Neural-network predictions for real and hypothetical materials (not calculations):

PtTl on amorphous ZrO2 was studied in ML-r²SCAN (remark: a learned potential made the glass), where its unrelaxed work of separation equals 0.34 J/m².

Within ML-r²SCAN, a Cu3Au/a-ZrO2 gate stack (remark: a learned potential made the glass) is found to have a unrelaxed work of separation of 1.02 J/m².

Within ML-r²SCAN, a crystalline Ta3NbC4/a-HfSiO4 gate stack, with 2 O/nm² at the interface (remark: a learned potential made the glass) is found to have a unrelaxed work of separation of 2.35 J/m².

Within ML-r²SCAN, a Mg3Al/a-Al2O3 gate stack (remark: a learned potential made the glass) is found to have a unrelaxed work of separation of 1.63 J/m².

Within ML-r²SCAN, AgAl on amorphous SiO2 (remark: a learned potential made the glass) is found to have a unrelaxed work of separation of 0.35 J/m².

a Hf3Pd/a-Al2O3 gate stack was studied in ML-r²SCAN (remark: a learned potential made the glass), where its unrelaxed work of separation equals 3.47 J/m².

a Pd3Lu/a-SiO2 gate stack was studied in ML-r²SCAN (remark: a learned potential made the glass), where its unrelaxed work of separation equals 0.98 J/m².

a crystalline TaWC2/a-ZrO2 gate stack was studied in ML-r²SCAN (remark: a learned potential made the glass), where its unrelaxed work of separation equals 1.92 J/m².

Within ML-r²SCAN, an AgW/a-SiO2 gate stack (remark: a learned potential made the glass) is found to have a unrelaxed work of separation of 0.37 J/m².

crystalline ZrAlN2 on amorphous ZrO2 was studied in ML-r²SCAN (remark: a learned potential made the glass), where its unrelaxed work of separation equals 3.28 J/m².

a crystalline In3BeC4/a-ZrO2 gate stack was studied in ML-r²SCAN (remark: a learned potential made the glass), where its unrelaxed work of separation equals 1.75 J/m².

Within ML-r²SCAN, a ZnNb/a-ZrO2 gate stack (remark: a learned potential made the glass) is found to have a unrelaxed work of separation of 1.51 J/m².

Within ML-r²SCAN, crystalline Zr3TaC4 on amorphous HfO2 (remark: a learned potential made the glass) is found to have a unrelaxed work of separation of 1.77 J/m².

a HfTa/a-SiO2 gate stack was studied in ML-r²SCAN (remark: a learned potential made the glass), where its unrelaxed work of separation equals 3.14 J/m².

Within ML-r²SCAN, Hf3Ru on amorphous HfSiO4 with 2 O/nm² between them (remark: a learned potential made the glass) is found to have a unrelaxed work of separation of 2.75 J/m².

Within ML-r²SCAN, a crystalline Ir3ZrN4/a-HfO2 gate stack (remark: a learned potential made the glass) is found to have a unrelaxed work of separation of 1.95 J/m².

a Hf3Pd/a-SiO2 gate stack was studied in ML-r²SCAN (remark: a learned potential made the glass), where its unrelaxed work of separation equals 2.84 J/m².

Within ML-r²SCAN, Ru3Pb on amorphous ZrO2 (remark: a learned potential made the glass) is found to have a unrelaxed work of separation of 0.36 J/m².

Within ML-r²SCAN, a crystalline NbPd/a-ZrO2 gate stack (remark: a learned potential made the glass) is found to have a unrelaxed work of separation of 3.11 J/m².

crystalline Nb3AlN4 on amorphous HfO2 with 2 O/nm² between them was studied in ML-r²SCAN (remark: a learned potential made the glass), where its unrelaxed work of separation equals 3.98 J/m².

crystalline Re3Al on amorphous ZrO2 with 7 O/nm² between them was studied in ML-r²SCAN (remark: a learned potential made the glass), where its unrelaxed work of separation equals 2.87 J/m².

Within ML-r²SCAN, a crystalline BeW/a-Al2O3 gate stack, with 4.5 O/nm² at the interface (remark: a learned potential made the glass) is found to have a unrelaxed work of separation of 2.00 J/m².

an Ir3W/a-HfO2 gate stack was studied in ML-r²SCAN (remark: a learned potential made the glass), where its unrelaxed work of separation equals 2.21 J/m².

Within ML-r²SCAN, a CrRh/a-HfO2 gate stack (remark: a learned potential made the glass) is found to have a unrelaxed work of separation of 2.42 J/m².

Within ML-r²SCAN, a crystalline Pt3Tc/a-HfO2 gate stack (remark: a learned potential made the glass) is found to have a unrelaxed work of separation of 1.82 J/m².

a crystalline MoNbN2/a-Al2O3 gate stack was studied in ML-r²SCAN (remark: a learned potential made the glass), where its unrelaxed work of separation equals 1.61 J/m².

Zn3Mn on amorphous HfO2 was studied in ML-r²SCAN (remark: a learned potential made the glass), where its unrelaxed work of separation equals 0.91 J/m².

Within ML-r²SCAN, a CdW/a-ZrO2 gate stack (remark: a learned potential made the glass) is found to have a unrelaxed work of separation of 0.82 J/m².

a CdZr/a-SiO2 gate stack was studied in ML-r²SCAN (remark: a learned potential made the glass), where its unrelaxed work of separation equals 0.54 J/m².

Within ML-r²SCAN, a W3Au/a-HfO2 gate stack, with 2 O/nm² at the interface (remark: a learned potential made the glass) is found to have a unrelaxed work of separation of 2.69 J/m².

Within ML-r²SCAN, an Ir3Y/a-HfO2 gate stack (remark: a learned potential made the glass) is found to have a unrelaxed work of separation of 3.04 J/m².